amorphous tellurium zirconium oxynitride (Zr/(Te+Zr) = 0.37, N/(N+O) = 0.13) / ML-r²SCAN (remark: a learned potential made the glass) / DC dielectric constant 19.4
amorphous Sn14Ge11Te44Se31 / ML-r2SCAN with HSE06's shift (remark: a learned potential made the glass; this method failed a lab check) / estimated optical band gap Eg from the Tauc plot 0.64 eV
CaF₂(111) covered by Rh(001) / ML-r2SCAN+rVV10 with HSE06 band edges / electron barrier height 4.17 eV
non-crystalline W₂₄Se₇₆ / ML-r2SCAN with HSE06's shift (remark: a learned potential made the glass; this method failed a lab check) / estimated optical band gap Eg from the Tauc plot 1.69 eV
Ag₂CdSiTe₂Se₂ [C2], copper at the cadmium position / ML-r2SCAN+rVV10 with HSE06 band edges (remark: further charges may be stable) / (0/−1) level relative to the valence band maximum 0.20 eV
junction between MgTe and Zn₀.₁₈₇₅Cd₀.₈₁₂₅Se₀.₁₂₅Te₀.₈₇₅ on GaAs(001) / ML-HSE06 + SOC (remark: this method failed a lab check) / conduction band offset ΔEc (positive if lower in the first layer) -0.56 eV
BiTh₂V₂(001) surface [I4/mmm] / ML-r²SCAN / γ_surf 0.83 J/m²
NdNiSn [Pnma], neutral missing nickel atom, Ni-rich chemical potentials / ML-r²SCAN / E_f 0.72 eV
1L WSi₂N₄/TiS₂ / ML-r2SCAN+rVV10 with HSE06 band edges (remark: this method failed a lab check) / electron barrier height 2.38 eV
GaN(10-10) covered by ZrIr₃ / ML-r²SCAN / interfacial energy 1.60 J/m²
junction between KNb₀.₂₅Sb₀.₇₅O₃ and LaGa₀.₂₅Sc₀.₇₅O₃ on KNbO₃(001) / an ML model of a dielectric-dependent hybrid + SOC (remark: this method failed a lab check) / conduction band offset ΔEc (positive if lower in the first layer) 3.91 eV
α-CaF₂(111)/orthorhombic YF₃(101) interface / ML-r2SCAN+rVV10 (remark: this method failed a lab check) / separation work 0.89 J/m²
Co₃Ag₄(01-15) surface [R-3m] / ML-r²SCAN / work function φ 4.42 eV
non-crystalline 69TiO₂·31BaO / ML-r2SCAN+rVV10 (remark: a learned potential made the glass) / E_form -3.39 eV/atom
CrB-type NiB(010) on an orthorhombic Bi₂TeO₆(110) substrate / ML-r2SCAN+rVV10 with HSE06 band edges (remark: this method failed a lab check) / electron barrier height 0.34 eV
Sc₃Ta₂Tl(0001) surface [P-3m1] / ML-r²SCAN / work function φ 3.55 eV
CsY₃Ru₈Ge₄Si₂P₂ [Cmcm] / ML-r²SCAN / estimated electronic band gap 0.00 eV
YSc₂ZrS₄(31-1) surface [P2/m] / ML-r²SCAN / γ_surf 0.64 J/m²
Al5Cd3In4P5S9 [P-4], P vacancy / ML-HSE06 (remark: further charges may be stable) / (0/−1) level relative to the valence band maximum 1.80 eV
YCa4S5 [R-3m] / ML-r2SCAN, quasi-harmonic to first order / r²SCAN orientation-averaged coefficient of linear thermal expansion at room temperature 13.1 10⁻⁶/K
RaMnF₆ [Fm-3m] / ML-r2SCAN+U / mh* 9.1 m_e
Y₇ThN₈ [Fm-3m] / ML-r²SCAN / estimated electronic band gap 0.00 eV
junction between β-AlIn₀.₂₅Ga₀.₇₅O₃ and β-Al₀.₅In₀.₂₅Ga₁.₂₅O₃ on β-Al₀.₂₅In₀.₂₅Ga₁.₅O₃(010) / an ML model of a dielectric-dependent hybrid + SOC (remark: this method failed a lab check) / valence band offset ΔEv (positive if lower in the second layer) -0.17 eV
non-crystalline 58.7In₂O₃·22.2SnO₂·19BaO / ML-r²SCAN (remark: a learned potential made the glass) / DC dielectric constant 15.4
SeOF₂ [P2₁] / ML-r2SCAN and r2SCAN+rVV10 / high-frequency relative permittivity 2.72
non-crystalline 71.4ZrO₂·20.5TiO₂·8.1Ta₂O₅ / ML-r²SCAN (remark: a learned potential made the glass) / DC dielectric constant 24.0
face-centered cubic Al(110)/pyrochlore Gd₂Sn₂O₇(110) interface / ML-r2SCAN+rVV10 (remark: this method failed a lab check) / separation work 1.52 J/m²
non-crystalline As₃₉Sb₂₆Te₃₅ / ML-r2SCAN+rVV10 (remark: a learned potential made the glass) / mass density 5.61 g/cm^3
amorphous silicon aluminum yttrium oxynitride (Al/(Si+Al+Y) = 0.29, Y/(Si+Al+Y) = 0.15, N/(N+O) = 0.12) / ML-r²SCAN (remark: a learned potential made the glass) / estimated band gap (tail states included) 3.91 eV
CaCo2Mn4O12 [Pmma] / ML-r2SCAN+U / mh* 5.1 m_e
a-SiO₂/a-HfO₂ (oxide layer: 50% Na + 50% In) / ML-r²SCAN (remark: a learned potential made the glass; this method failed a lab check; the HfO2 is largely crystalline) / ΔVt -0.987 V
Ac₂Pd₂Au [P4/mbm] / ML-r²SCAN / ħω_p 3.79 eV